* amorphous SiO2/HfO2 with an oxide layer of 75% Ga and 25% Be: ML-DFT (r2SCAN) (remark: a learned potential made the glass; this method failed a lab check; the HfO2 is largely crystalline) threshold shift 0.131 V
* a-SiO₂/a-HfO₂ heterostructure with a ternary oxide interlayer of 50 cation% Be and 50 cation% Sm: ML-DFT (r2SCAN) (remark: a learned potential made the glass; this method failed a lab check; the HfO2 is largely crystalline) threshold shift -0.268 V
* a-SiO₂/a-HfO₂ heterostructure with a ternary oxide interlayer of 75 cation% Tb and 25 cation% Pb: ML-DFT (r2SCAN) (remark: a learned potential made the glass; this method failed a lab check; the HfO2 is largely crystalline) threshold shift -0.566 V
* amorphous SiO2/HfO2 with an oxide layer of 75% Ga and 25% V: ML-DFT (r2SCAN) (remark: a learned potential made the glass; this method failed a lab check; the HfO2 is largely crystalline) threshold shift 0.076 V
* amorphous SiO2/HfO2 with an oxide layer of 50% In and 50% Sc, at 10.9×10¹⁴ cations/cm²: ML-DFT (r2SCAN) (remark: a learned potential made the glass; this method failed a lab check; the HfO2 is largely crystalline) threshold shift -0.121 V
* a-SiO₂/a-HfO₂ heterostructure with a ternary oxide interlayer of 75 cation% Tl and 25 cation% Sc: ML-DFT (r2SCAN) (remark: a learned potential made the glass; this method failed a lab check; the HfO2 is largely crystalline) threshold shift -1.001 V
* a-SiO₂/a-HfO₂ heterostructure with a ternary oxide interlayer of 75 cation% Dy and 25 cation% C: ML-DFT (r2SCAN) (remark: a learned potential made the glass; this method failed a lab check; the HfO2 is largely crystalline) threshold shift -0.379 V
* a-SiO₂/a-HfO₂ heterostructure with a ternary oxide interlayer of 50 cation% Te and 50 cation% Na: ML-DFT (r2SCAN) (remark: a learned potential made the glass; this method failed a lab check; the HfO2 is largely crystalline) threshold shift -1.226 V
* amorphous SiO2/HfO2 with an oxide layer of 75% Ge and 25% Sm: ML-DFT (r2SCAN) (remark: a learned potential made the glass; this method failed a lab check; the HfO2 is largely crystalline) threshold shift -0.169 V
* a-SiO₂/a-HfO₂ heterostructure with a ternary oxide interlayer of 75 cation% Zr and 25 cation% Nb: ML-DFT (r2SCAN) (remark: a learned potential made the glass; this method failed a lab check; the HfO2 is largely crystalline) threshold shift -0.087 V
* a-SiO₂/a-HfO₂ interface with Ga–Lu oxide interlayer (cation ratio 50:50, total cation dose 10.9×10¹⁴ cm⁻²): ML-DFT (r2SCAN) (remark: a learned potential made the glass; this method failed a lab check; the HfO2 is largely crystalline) threshold shift -0.078 V
* a-SiO₂/a-HfO₂ heterostructure with a ternary oxide interlayer of 75 cation% Nd and 25 cation% Ge: ML-DFT (r2SCAN) (remark: a learned potential made the glass; this method failed a lab check; the HfO2 is largely crystalline) threshold shift -0.460 V
* a-SiO₂/a-HfO₂ heterostructure with a ternary oxide interlayer of 75 cation% Sn and 25 cation% Ho: ML-DFT (r2SCAN) (remark: a learned potential made the glass; this method failed a lab check; the HfO2 is largely crystalline) threshold shift -0.090 V
* amorphous SiO2/HfO2 with an oxide layer of 75% P and 25% Nd: ML-DFT (r2SCAN) (remark: a learned potential made the glass; this method failed a lab check; the HfO2 is largely crystalline) threshold shift -0.495 V
* a-SiO₂/a-HfO₂ heterostructure with a ternary oxide interlayer of 75 cation% Mo and 25 cation% Ba: ML-DFT (r2SCAN) (remark: a learned potential made the glass; this method failed a lab check; the HfO2 is largely crystalline) threshold shift -0.675 V
* amorphous SiO2/HfO2 with an oxide layer of 75% Ge and 25% B: ML-DFT (r2SCAN) (remark: a learned potential made the glass; this method failed a lab check; the HfO2 is largely crystalline) threshold shift -0.106 V
* amorphous SiO2/HfO2 with an oxide layer of Nd, at 3.6×10¹⁴ cations/cm²: ML-DFT (r2SCAN) (remark: a learned potential made the glass; this method failed a lab check; the HfO2 is largely crystalline) threshold shift -0.574 V
* a-SiO₂/a-HfO₂ heterostructure with a ternary oxide interlayer of 50 cation% Li and 50 cation% P: ML-DFT (r2SCAN) (remark: a learned potential made the glass; this method failed a lab check; the HfO2 is largely crystalline) threshold shift -0.735 V
* a-SiO₂/a-HfO₂ heterostructure with a ternary oxide interlayer of 50 cation% B and 50 cation% Pa: ML-DFT (r2SCAN) (remark: a learned potential made the glass; this method failed a lab check; the HfO2 is largely crystalline) threshold shift -0.238 V
* amorphous SiO₂/HfO₂ with a dipole layer of Ge oxide (10.9×10¹⁴ cations/cm²): ML-DFT (r2SCAN) (remark: a learned potential made the glass; this method failed a lab check; the HfO2 is largely crystalline) threshold shift -0.060 V
* a-SiO₂/a-HfO₂ heterostructure with a ternary oxide interlayer of 50 cation% Ac and 50 cation% Y: ML-DFT (r2SCAN) (remark: a learned potential made the glass; this method failed a lab check; the HfO2 is largely crystalline) threshold shift -0.519 V
* amorphous SiO2/HfO2 with an oxide layer of Ag: ML-DFT (r2SCAN) (remark: a learned potential made the glass; this method failed a lab check; the HfO2 is largely crystalline) threshold shift -0.945 V
* a-SiO₂/a-HfO₂ heterostructure with a ternary oxide interlayer of 50 cation% Mg and 50 cation% W: ML-DFT (r2SCAN) (remark: a learned potential made the glass; this method failed a lab check; the HfO2 is largely crystalline) threshold shift -0.200 V
* a-SiO₂/a-HfO₂ heterostructure with a ternary oxide interlayer of 75 cation% Ga and 25 cation% Pb: ML-DFT (r2SCAN) (remark: a learned potential made the glass; this method failed a lab check; the HfO2 is largely crystalline) threshold shift -0.269 V
* a-SiO₂/a-HfO₂ heterostructure with a ternary oxide interlayer of 75 cation% V and 25 cation% Li: ML-DFT (r2SCAN) (remark: a learned potential made the glass; this method failed a lab check; the HfO2 is largely crystalline) threshold shift -0.522 V
* a-SiO₂/a-HfO₂ heterostructure with a ternary oxide interlayer of 75 cation% Ag and 25 cation% Sm: ML-DFT (r2SCAN) (remark: a learned potential made the glass; this method failed a lab check; the HfO2 is largely crystalline) threshold shift -0.882 V
* a-SiO₂/a-HfO₂ heterostructure with a ternary oxide interlayer of 75 cation% Li and 25 cation% Al: ML-DFT (r2SCAN) (remark: a learned potential made the glass; this method failed a lab check; the HfO2 is largely crystalline) threshold shift -0.674 V
* a-SiO₂/a-HfO₂ heterostructure with a ternary oxide interlayer of 50 cation% Na and 50 cation% W: ML-DFT (r2SCAN) (remark: a learned potential made the glass; this method failed a lab check; the HfO2 is largely crystalline) threshold shift -1.008 V
* amorphous SiO2/HfO2 with an oxide layer of 75% Po and 25% Ag: ML-DFT (r2SCAN) (remark: a learned potential made the glass; this method failed a lab check; the HfO2 is largely crystalline) threshold shift -0.879 V
* a-SiO₂/a-HfO₂ heterostructure with a ternary oxide interlayer of 75 cation% Mo and 25 cation% Mg: ML-DFT (r2SCAN) (remark: a learned potential made the glass; this method failed a lab check; the HfO2 is largely crystalline) threshold shift -0.246 V